Neural-network predictions for possibly hypothetical materials (not simulated directly)

According to ML-r²SCAN, Sc5SHf4 (Immm) has an imaginary part of the interband dielectric function at 0.75 eV of 39.9.
At the ML-r²SCAN level, VMnB2 (P4/mmm) shows an imaginary part of the interband dielectric function at 0.75 eV of 48.7.
According to ML-r²SCAN, Au3CuGa2Al6Sc3 (No. 47) has an imaginary part of the interband dielectric function at 0.75 eV of 35.9.
According to ML-r²SCAN, Ir2RhRe (No. 63) has an imaginary part of the interband dielectric function at 0.75 eV of 59.